Compound & Theory & Remark & Predicted electronic band gap taking tail states into account [eV] \\
\hline
amorphous Al$_2$O$_3$-SiO$_2$-TiO$_2$ (36.1 mol% Al$_2$O$_3$ and 8.2 mol% TiO$_2$, balance SiO$_2$) & ML-HSE06 & a learned potential made the glass & 4.62 \\
amorphous MgO-Ga$_2$O$_3$ (33.3 mol% Ga$_2$O$_3$, balance MgO) & ML-r2SCAN & a learned potential made the glass & 3.23 \\